# Values estimated by a neural network for known or invented materials (not calculations)

ErSb/SiGe (001) stack / ML-r2SCAN meta-GGA / interface energy 0.9 J/m²
Ta2B/CdSe (0001) stack / ML-r2SCAN meta-GGA / interface energy 1.0 J/m²
ErSi/Ge (001) stack / ML-r2SCAN meta-GGA / interface energy 0.2 J/m²
Co/Ga2AsSb (110) stack / ML-r2SCAN meta-GGA / interface energy 1.6 J/m²
LaSn3/InP (110) stack / ML-r2SCAN meta-GGA / interface energy 0.1 J/m²
ScSn2 on AlGaAs2(001) / ML-r2SCAN meta-GGA / interface energy 0.0 J/m²
Zr2Ni/ZnO (10-10) stack / ML-r2SCAN meta-GGA / interface energy -4.2 J/m²
Zr3Au/InAlP2 (001) stack / ML-r2SCAN meta-GGA / interface energy -0.8 J/m²